| formula | symmetry | case | theory | remark | result |
|---|---|---|---|---|---|
| AgCrSnSe3 | Cmcm | - | ML-r2SCAN | - | ε∞ (r2SCAN) 13.8 |
| cubic ScPt(111)/C-type Gd₂O₃(110) interface | - | - | ML-r²SCAN+rVV10 with HSE06 band edges | this method failed a lab check; 4f levels left out | n-SBH 1.22 eV |
| SrCa7Cu16O16 | P-1 | (01-1) surface, from the bulk band edges | ML-r2SCAN | - | valence band maximum below the vacuum level 3.98 eV |
| Bi | C2/m | dilute Si solute | ML-r²SCAN+rVV10 | - | ΔH_sol (elemental solute reference) 1.05 eV |
| Ni(111)/spinel-structured ZnGa₂O₄(001) stack | - | - | ML-r²SCAN+rVV10 with HSE06 band edges | - | n-SBH 1.24 eV |
| amorphous Zr₅₄B₃₉C₇ | - | - | ML-r2SCAN | a learned potential made the glass | mass density 5.99 g/cm^3 |
| junction between β-(Al₀.₆₂₅Ga₀.₃₇₅)₂O₃ and β-Al₀.₇₅In₀.₂₅GaO₃, (−201) orientation, at the in-plane lattice constant of β-Al₀.₅Ga₁.₅O₃ | - | - | an ML model of a dielectric-dependent hybrid + SOC | this method failed a lab check | valence-band offset (β-Al₁.₂₅Ga₀.₇₅O₃ minus β-Al₀.₇₅In₀.₂₅GaO₃) -0.38 eV |
| orthorhombic RbKH₂ | #40 | - | ML-r2SCAN | - | effective hole mass 1.87 mₑ |
| monoclinic CdSnAsP | #9 | In_Cd | ML-HSE06 | further charges may be stable | (+1/0) charge transition level above the VBM 0.72 eV |
| Sn2S | P63/mmc | - | ML-r2SCAN | - | mean linear CTE at room temperature 18.5 ppm/K |
| trigonal YScNpO₆ | #163 | Oᵢ, in the growth that favours it most | ML-r²SCAN with HSE06 band edges | further charges may be stable | defect formation energy at mid-gap 2.10 eV |
| cubic Sc₂CuAu | #225 | V_Cu×, Cu-rich | ML-r2SCAN | - | formation energy E_f 0.80 eV |
| monoclinic ZnCd₂Se₃ | #9 | Sn_Se | an ML model of the study of a defect (r²SCAN, against HSE06's band edges, with one trapped carrier's self-interaction removed) | further charges may be stable | defect formation enthalpy at mid-gap EF under the growth conditions most favourable to the defect 2.19 eV |
| β-Al1.5In0.25Ga0.25O3/β-Al1.25In0.25Ga0.5O3 on β-Al0.25In0.25Ga1.5O3(010) | - | - | an ML model of a dielectric-dependent hybrid + SOC | this method failed a lab check | valence-band offset (β-Al₁.₅In₀.₂₅Ga₀.₂₅O₃ minus β-Al₁.₂₅In₀.₂₅Ga₀.₅O₃) -0.06 eV |
| PuBr3-type DyCl₃(001) on a cubic PtS(110) substrate | - | - | ML-r²SCAN+rVV10 with HSE06 band edges | 4f levels left out | valence-band offset (DyCl₃ minus PtS) -2.61 eV |
| monoclinic BaLaFeO₄ | #5 | - | ML-r²SCAN+U and HSE06 | - | high-frequency relative permittivity 4.44 |
| junction between AlGaN (Al content 18.75%) and InAlN (In content 31.25%), (10−10) orientation, at the in-plane lattice constant of Al₀.₁₈₇₅Ga₀.₈₁₂₅N | - | - | ML-HSE06 + SOC | this method failed a lab check | conduction-band offset (In₀.₃₁₂₅Al₀.₆₈₇₅N minus Al₀.₁₈₇₅Ga₀.₈₁₂₅N) -0.42 eV |
| Y2Ni2Bi | Cmmm | (401) surface | ML-r²SCAN+rVV10 | - | γ_surf 1.27 J m-2 |
| trigonal Sc₂Zn₃N₄ | #164 | - | ML-r2SCAN | - | ΔHf -0.93 eV per atom |
| Fm-3m LiF(100) on Pnma CaTiO3(010) | - | - | ML-r²SCAN+rVV10 with HSE06 band edges | - | valence-band offset (LiF minus CaTiO₃) -2.77 eV |
| tetragonal SrHgF₄ | #88 | Fᵢ | ML-HSE06 | further charges may be stable | acceptor ionization energy (0/-1) 1.50 eV |
| amorphous 38.9In₂O₃·61.1SnO₂ | - | - | ML-r2SCAN | a learned potential made the glass | static dielectric constant 15.6 |
| monoclinic CrAl₃₅As₁₈P₁₈ | #9 | - | ML-r²SCAN+rVV10 | - | directionally averaged lattice thermal conductivity κl at room temperature for a monoisotopic composition (Peierls–Boltzmann equation, r2SCAN) 25.7 W/mK |
| monoclinic LiAl(SO₄)₂ | #12 | - | ML-r2SCAN | - | G 45.3 GPa |
| AuAlSe2 | Ibam | - | ML-HSE06 | - | estimated VBM–CBM gap 1.91 eV |
| NiAl on amorphous Al2O3 | - | - | ML-r2SCAN | a learned potential made the glass; this method failed a lab check | effective work function of the metal on the dielectric 3.91 eV |
| Ag(100)–monolayer Bi₂Te₃ interface | - | - | ML-r²SCAN+rVV10 | - | unrelaxed W_sep 0.82 J m-2 |
| orthorhombic La₄PdO₂ | #63 | - | ML-r2SCAN | - | G 30.6 GPa |
| GeSeCl2 | Pnna | - | ML-r²SCAN+rVV10 | - | ΔHf -0.79 eV per atom |
| amorphous As₉Sb₁₇Te₆₃Se₁₁ | - | - | an ML model of a learned potential | - | mass density 5.74 g/cm^3 |
| K3AgSe2 | R-3c | (10-10) surface | ML-r²SCAN+rVV10 | - | γ_surf 0.32 J m-2 |
| hexagonal Re(10-11)/monoclinic Lu₂SiO₅(20-1) interface | - | - | ML-r²SCAN+rVV10 with HSE06 band edges | this method failed a lab check | n-SBH 2.40 eV |